Estimated by a model fitted to DFT

| Formula | Symmetry | System | Method | E_bind (positive = bound) for (Si_C-Zr_Si)^{1-} from Si_C^{0} + Zr_Si^{1-} [eV] |
|---|---|---|---|---|
| 4H-SiC | P63mc | Si-on-C antisite paired with a Zr-for-Si substitution | surrogate HSE06 hybrid DFT | 0.22 |